formula	symmetry	functional	log moment slope with log volume
tetragonal Cu2 Nb1 O8 Sr2 Y1	I4/mcm, #140	ML-r²SCAN	0.19
trigonal Ca6 Co3 Ni4 Pt2	P3, #143	ML-r²SCAN	0.64
Sc3CuZn2	P4/mmm	ML-r²SCAN	0.23
monoclinic Cu1 O6 Pt1 Se1	C2/c, #15	ML-r²SCAN	0.00
orthorhombic Fe6 La3 O1	Cmc2_1, #36	ML-r2SCAN+rVV10	0.64
orthorhombic C1 Cr2 La1 Si1	Cmcm, #63	ML-r²SCAN	1.85
rhombohedral Cu3 O10 Re2	R-3m, #166	ML-r2SCAN+U	0.09
Cr6GaGeN2	Cm	ML-r²SCAN	1.26